Output of a DFT surrogate for known or invented materials:

ML-DFT (r2SCAN) run on cubic Nb3Mo [#223], (221) slab finished: WF = 3.81 eV
ML-DFT (r2SCAN) run on rhombohedral Sc3Ir4Zn [#166], (11-23) slab finished: WF = 3.92 eV